Values estimated by a neural network for real and hypothetical materials

When amorphous Mg46Sn33Se21 oxide is calculated with ML-r2SCAN+rVV10 (remark: a learned potential made the glass), the Young's modulus is 107 GPa.

We ran an ML model of a dielectric-dependent hybrid+SOC on the Sr$_{0.5}$Pb$_{0.5}$SnO$_{3}$/Ba$_{0.5}$Ca$_{0.5}$Sn$_{0.75}$Ti$_{0.25}$O$_{3}$ heterojunction, strained to LaScO$_{3}$ (001) (remark: this method failed a lab check) and found that its hole barrier from the first layer into the second is 0.9 eV.

When two-layer SnP$_{2}$ is calculated with ML-r2SCAN+rVV10 (remark: this method failed a lab check), the work of separation is 0.36 J/m².

When tetragonal B18 La2 Nd1 (P4/mmm) is calculated with ML-r²SCAN, the bulk modulus is 178 GPa.